Estimates, from a fitted model

# ML-estimated ionization energy [eV]; ML-estimated Debye temperature [K]
BaLa2Te4P2Se5: 5.71, 178
GeO: 5.73, 380
PbH5SI3N2: 5.85, 139
KI0.7Br0.3: 6.81, 139
Zn0.6Sn1.4N2: 5.47, 443
ZrS1.6Se0.4: 6.78, 261